Properties predicted by machine learning for possibly hypothetical materials.

We ran an ML model of a learned potential on amorphous Ga20Ge12Se59Te9 and found that its density is 4.49 g/cm³. When the In0.625Ga0.375As0.875Sb0.125/Zn0.5625Cd0.4375S0.3125Se0.6875 interface on a (110) GaP substrate is calculated with ML-HSE06 + spin-orbit coupling (remark: this method failed a lab check), the hole barrier from the first layer into the second is 1.46 eV. We ran ML-r²SCAN+U on K3Ca3Cr3Fe2F30 [P2] and found that its estimated band gap is 0.76 eV. We ran ML-r²SCAN with HSE06 band edges on indium-site tin (Sn_{In}) in ordered CuIn0.5Ga0.5S2 [I-4] (remark: further charges may be stable) and found that its transition level above valence band (+1/0) is 1.31 eV.